compound  space group  functional  electronic band gap at the r2SCAN+SOC level [eV]
Cs6(SO4)2BrF  Fm-3m, No. 225  ML-r2SCAN with spin–orbit coupling  4.88